Learned estimates of DFT results for known or invented materials (not first-principles results):

Task: estimate the ML-r2SCAN with HSE06 band edges result for CdTe(001) with a VNi₂ overlayer (remark: this method failed a lab check).
Answer: n-type Schottky barrier height 0.5 eV

Task: estimate the ML-r2SCAN+rVV10 with HSE06 band edges result for cubic Laves phase HfMo₂(100)/orthorhombic Sb₂S₃(100) (remark: this method failed a lab check).
Answer: n-type Schottky barrier height 0.8 eV